Machine-learning estimates, not calculations

Calculations on a TiB₂(101̄2)/Ta₂C(101̄0) junction with estimated r2SCAN+rVV10 yield an ideal work of separation (W_sep) of 5.27 J/m^2.